Estimates, from a fitted model

Columns: ML-estimated band gap [eV]; ML-estimated volume per atom [Å³]; ML-estimated Debye temperature [kelvin]; ML-estimated enthalpy of formation [eV/atom]
SrLaClO2: 5.2 20.0 318 -3.39
Cl$_{3}$In: 5.1 26.5 166 -1.40
MoSe$_{0.98}$SO$_{0.02}$: 1.7 18.76 283 -0.88
K3Mn2Al3S8: 3.3 24.3 260 -1.43
GaP$_{0.6}$Bi$_{0.4}$: 0.52 23.9 268 -0.29
NdIn4Ga3Te12: 0.9 33.1 173 -0.60
Na$_{2}$TiTe$_{3}$O$_{12}$ (#12): 3.2 12.50 435 -1.68
Gd$_{4}$Sc$_{2}$O$_{9}$ (#14): 5.5 14.06 441 -3.86
Cu$_{3}$NbS$_{3.97}$Se$_{0.03}$: 2.6 20.3 289 -0.71
MgTm2Se3.2S0.8: 2.6 26.1 229 -1.96
Ca$_{3}$Mg$_{3}$P$_{4}$: 2.0 22.7 442 -1.17
Al0.03Ga0.97P: 2.3 20.3 442 -0.53
Al0.13B0.87N: 5.8 8.41 1232 -1.31
Rb$_{2}$BeSn$_{2}$S$_{5.5}$Se$_{0.5}$: 2.6 27.4 195 -0.97
Bi$_{1.6}$Sb$_{0.4}$YO$_{4}$Cl: 2.2 16.43 301 -2.18
In$_{0.5}$P$_{0.5}$Al$_{0.44}$As$_{0.56}$: 1.9 24.0 324 -0.47
Sn$_{0.12}$H$_{0.88}$ (#194): 5.7 12.02 239 0.27
K$_{2}$SCl$_{6}$: 2.5 26.1 202 -1.14
La2Ni2S2O3: 1.2 15.45 325 -2.28
CdGa$_{4}$As$_{4}$Se: 1.3 23.6 290 -0.46
Ag$_{2}$As$_{2}$PdO$_{7}$ (#15): 2.2 14.16 209 -1.03
Rh(TlSe)$_{3}$: 0.64 26.0 131 -0.37
La$_{0.8}$Sm$_{0.2}$TlGeSe$_{4}$: 1.8 28.2 173 -1.06
Ca$_{0.9}$MnBa$_{0.1}$Li$_{3}$As$_{3}$: 0.72 19.07 299 -0.80
Cd0.99Ni0.01S: 2.5 24.9 214 -0.77
CeHSeO5: 3.6 13.26 342 -2.00
Sm$_{3}$S$_{4}$O$_{12}$F: 5.3 14.64 338 -2.50
Cu$_{5.98}$Ge$_{6}$H$_{12}$Pd$_{0.02}$O$_{24}$: 3.7 10.11 425 -1.36
Ga(BrO3)3: 4.8 14.77 262 -0.33
EuAg$_{2}$SiSe$_{4}$: 2.0 24.7 172 -0.89
Na$_{2}$TiWO$_{6}$: 3.1 11.48 482 -2.58
Hf0.99Si0.01O2: 5.8 11.38 483 -3.91